Neural-network predictions for known or invented materials:

PbHfO3 (lead hafnate) (space group Pbam, no. 55), (110) surface | ML-r2SCAN | surface energy: 1.01 J/m2